formula, theory, remark, VBM of the first layer relative to the second layer [eV]
"junction between In0.6875Al0.3125P and Al0.75Ga0.25As0.6875Sb0.3125, pseudomorphic on ZnSe(001)", ML-HSE06 + spin-orbit coupling, this method failed a lab check, -0.75
"junction between GaAs and Hg0.5Zn0.4375Cd0.0625S, pseudomorphic on ZnSe(001)", ML-HSE06 + spin-orbit coupling, this method failed a lab check, 0.97
"junction between AlAs0.875P0.125 and In0.5Al0.5P, pseudomorphic on Si(110)", ML-HSE06 + spin-orbit coupling, this method failed a lab check, 0.15
"junction between Zn0.1875Cd0.8125Se and Zn0.5625Cd0.3125Mg0.125Se, pseudomorphic on InP(001)", ML-HSE06 + spin-orbit coupling, this method failed a lab check, 0.13